Estimates, from a fitted model

<!-- Na2Yb2PdSe2O11 ML-estimated zero-frequency dielectric constant: 8.9 -->
For comparison, CaCo0.828Mn0.092Al0.16Si1.92O6 has an ML-estimated zero-frequency dielectric constant of 8.3.